the Ta2AlC/GaAs(001) metal-semiconductor junction was studied in ML-r2SCAN with HSE06 band edges (remark: this method failed a lab check), where its n-type Schottky barrier equals 0.4 eV.